Surrogate-model predictions

Within ML-HSE06, a nearest-neighbor pair of a tellurium atom occupying an oxygen site and boron on the gallium site in β-Ga2O3 (remark: shallow levels aren't counted) is found to have a ε(+2/0) referenced to the valence band edge of 1.76 eV.
Within ML-estimated HSE06, Li on Ge's site next to Mg on Ge's site in rutile GeO2 [P42/mnm] (remark: shallow levels aren't counted) is found to have a transition level above valence band (-2/-3) of 1.99 eV.
Within ML-HSE06, Ag on Ga's site next to a vacancy of Ga in zinc-blende GaAs [F-43m] (remark: shallow levels aren't counted) is found to have a 0/-1 level relative to the VBM of 0.36 eV.
A single As atom replacing Al next to the Cr interstitial in α-Al2O3 was studied in ML-estimated HSE06 (remark: shallow levels aren't counted), where its thermodynamic -2/-3 level above the valence band equals 7.75 eV.